Compound; Symmetry; System; Theory; Ionization potential [eV]
Pb2Lu2O7; Fd-3m; (111) surface; ML-r²SCAN; 6.22